ML-HSE06+SOC gives the InAs₀.₃₁₂₅P₀.₆₈₇₅–Al₀.₈₇₅Ga₀.₁₂₅P₀.₅₆₂₅Sb₀.₄₃₇₅ heterointerface, strained to GaAs₀.₈₇₅P₀.₁₂₅ (001) (remark: this method failed a lab check) a CBO (Al₀.₈₇₅Ga₀.₁₂₅P₀.₅₆₂₅Sb₀.₄₃₇₅ relative to InAs₀.₃₁₂₅P₀.₆₈₇₅) of 0.3 eV.
ML-HSE06+SOC gives the In₀.₅Al₀.₅P–Al₀.₆₂₅Ga₀.₃₇₅P heterointerface, strained to AlP (110) (remark: this method failed a lab check) a CBO (Al₀.₆₂₅Ga₀.₃₇₅P relative to In₀.₅Al₀.₅P) of 0.3 eV.